Machine-learning estimates, not calculations

cubic LaH₂(110)/perovskite CaSnO₃(100) interface; ML-estimated r2SCAN+rVV10 (remark: this method failed a lab check: work of separation); separation work: 2.49 J/m2
P63/mmc PtSb(10-11) on Pm-3m TmIn3(100); ML-estimated r2SCAN+rVV10; separation work: 2.47 J/m2
HfO₂(011) (Pbca)/orthorhombic perovskite NaMgF₃(010) interface; ML-estimated r2SCAN+rVV10; separation work: 1.28 J/m2
fcc Th(111)/tetragonal MgSiAs₂(100) interface; ML-estimated r2SCAN+rVV10 (remark: this method failed a lab check: work of separation); separation work: 2.17 J/m2
fcc Ag(111)/monoclinic ZnSiO₃(100) interface; ML-estimated r2SCAN+rVV10 (remark: this method failed a lab check: work of separation); separation work: 1.01 J/m2
trigonal PtSe₂(0001)/orthorhombic MoP₂(111) interface; ML-estimated r2SCAN+rVV10; separation work: 0.63 J/m2
P63/mmc LiO(0001) on I-42d CuGaSe2(101); ML-estimated r2SCAN+rVV10; separation work: 0.6 J/m2
Cmcm Fe3Al2Si4(001) on C2/m CoGe(100); ML-estimated r2SCAN+rVV10; separation work: 3.33 J/m2